Estimates for ideal, clean interfaces

Pbcn Mo2C(111) on P63/mmc AuSn(10-10) was studied in estimated r2SCAN+rVV10, where its work of separation per unit area equals 2.64 J/m². the Cmcm NbB (001)/P-3m1 Sc2C (0001) interface was studied in estimated r2SCAN+rVV10, where its work of separation per unit area equals 3 J/m². Within estimated r2SCAN+rVV10, the Pm-3m HoRh (111)/Pm-3m YbIn (110) interface is found to have a work of separation per unit area of 2.58 J/m². Within estimated r2SCAN+rVV10, the Pna2_1 CdP2 (010)/P4_12_12 SiO2 (001) interface is found to have a work of separation per unit area of 1.85 J/m². the Fddd TiSi2 (010)/R-3m SrSn2As2 (0001) interface was studied in estimated r2SCAN+rVV10, where its work of separation per unit area equals 1.02 J/m². P63/mmc Ti(10-10) on R-3m GaGeTe(0001) was studied in estimated r2SCAN+rVV10 (remark: this method failed a lab check: work of separation), where its work of separation per unit area equals 1.82 J/m². Within estimated r2SCAN+rVV10, P4mm BaTiO3(100) on Fm-3m KBr(100) is found to have a work of separation per unit area of 0.46 J/m². Within estimated r2SCAN+rVV10, the Pm-3m TiIr3 (100)/F-43m ZnS (110) interface (remark: this method failed a lab check: work of separation) is found to have a work of separation per unit area of 2.6 J/m². Within estimated r2SCAN+rVV10, the Pm-3m YAg (100)/P6/mmm LaCu2 (10-11) interface is found to have a work of separation per unit area of 2.07 J/m². Pm-3m ScPt3(111) on P6222 NbGe2(10-10) was studied in estimated r2SCAN+rVV10, where its work of separation per unit area equals 3.2 J/m². Within estimated r2SCAN+rVV10, the Cmcm NaAlF4 (010)/Pnma BaI2 (101) interface is found to have a work of separation per unit area of 0.29 J/m². Within estimated r2SCAN+rVV10, the La (111)/YF3 (001) interface (remark: this method failed a lab check: a work of adhesion's change between two substrates) is found to have an interface separation energy of 1.1 J/m².